{"formula": "amorphous Te-Ge-Se (29 at.% Ge and 23 at.% Se, balance Te)", "xc": "ML-r2SCAN+rVV10", "remark": "a learned potential made the glass", "Young's modulus [GPa]": 19.0}
{"formula": "CuNb₃O₈", "sg": "#14", "case": "point defect W_Nb, in the growth environment that most promotes this defect", "xc": "ML-r2SCAN with HSE06 band edges", "remark": "further charges may be stable", "formation energy with Fermi level in mid gap [eV]": 0.52}
{"formula": "iron(110)–1L-phosphorene interface", "xc": "ML-r2SCAN+rVV10", "unrelaxed work of separation [J/m²]": 3.87}
{"formula": "GaSbO4", "sg": "P21/c", "xc": "ML-DFT-HSE06", "predicted band gap [eV]": 3.17}